{"formula": "MgSi2Se5", "sg": "Pmma", "case": "vacant selenium site (Va_{Se})", "xc": "ML-DD-RSH-CAM", "remark": "further charges may be stable", "(0/-) CTL below the CBM [eV]": 0.49}
{"formula": "RuB31N32", "sg": "Imm2", "case": "substitutional carbon impurity at the nitrogen site (C_{N})", "xc": "ML-DFT-HSE06", "remark": "further charges may be stable", "(0/-) CTL below the CBM [eV]": 1.44}
{"formula": "Fe2TiSi", "sg": "Fm-3m", "case": "substitutional mercury impurity at the silicon site (Hg_{Si})", "xc": "ML-r²SCAN with HSE06 band edges", "remark": "further charges may be stable", "(0/-) CTL below the CBM [eV]": 1.54}
{"formula": "Sr3P14", "sg": "P21/c", "case": "O on P's site", "xc": "ML-r²SCAN with HSE06 band edges", "remark": "further charges may be stable", "(0/-) CTL below the CBM [eV]": 0.91}
{"formula": "AuI2Cl2", "sg": "Immm", "case": "substitutional oxygen impurity at the chlorine site (O_{Cl})", "xc": "ML-DFT-HSE06", "remark": "further charges may be stable", "(0/-) CTL below the CBM [eV]": 0.31}
{"formula": "SnTa2O6", "sg": "C2/c", "case": "substitutional magnesium impurity at the tin site (Mg_{Sn})", "xc": "ML-r²SCAN with HSE06 band edges", "remark": "further charges may be stable", "(0/-) CTL below the CBM [eV]": 0.43}
{"formula": "Ca2BiO2(AsO4)", "sg": "Cmc2_1", "case": "substitutional tellurium impurity at the bismuth site (Te_{Bi})", "xc": "ML-DFT-HSE06", "remark": "further charges may be stable", "(0/-) CTL below the CBM [eV]": 1.79}
{"formula": "Mg2NbN3", "sg": "Cmc2_1", "case": "substitutional tungsten impurity at the niobium site (W_{Nb})", "xc": "ML-DD-RSH-CAM", "remark": "further charges may be stable", "(0/-) CTL below the CBM [eV]": 0.45}
{"formula": "CdZnSi2P4", "sg": "I-4", "case": "substitutional iron impurity at the cadmium site (Fe_{Cd})", "xc": "ML-DFT-HSE06", "remark": "further charges may be stable", "(0/-) CTL below the CBM [eV]": 0.47}
{"formula": "ZnGeAs2", "sg": "I-42d", "case": "Co on As's site", "xc": "ML-DFT-HSE06", "remark": "further charges may be stable", "(0/-) CTL below the CBM [eV]": 0.79}
{"formula": "gittinsite (CaZrSi2O7)", "case": "substitutional carbon impurity at the oxygen site (C_{O})", "xc": "ML-r²SCAN with HSE06 band edges", "remark": "further charges may be stable", "(0/-) CTL below the CBM [eV]": 3.28}
{"formula": "MoO2", "sg": "P63/mmc", "case": "O vacancy", "xc": "ML-r²SCAN+rVV10 with HSE06 band edges", "remark": "further charges may be stable", "(0/-) CTL below the CBM [eV]": 0.56}
{"formula": "Cs2NaInAs2", "sg": "P-1", "case": "vacant sodium site (Va_{Na})", "xc": "ML-r²SCAN+rVV10 with HSE06 band edges", "remark": "further charges may be stable", "(0/-) CTL below the CBM [eV]": 1.13}
{"formula": "AgGaP2S6", "sg": "Fdd2", "case": "vacant phosphorus site (Va_{P})", "xc": "ML-r²SCAN with HSE06 band edges", "remark": "further charges may be stable", "(0/-) CTL below the CBM [eV]": 1.34}
{"formula": "LiIn2GeSeS2", "sg": "I-42d", "case": "vacant sulfur site (Va_{S})", "xc": "ML-DD-RSH-CAM", "remark": "further charges may be stable", "(0/-) CTL below the CBM [eV]": 0.26}
{"formula": "BaSb2F12", "sg": "P-1", "case": "hydrogen interstitial (H_{i})", "xc": "ML-r²SCAN+rVV10 with HSE06 band edges", "remark": "further charges may be stable", "(0/-) CTL below the CBM [eV]": 1.74}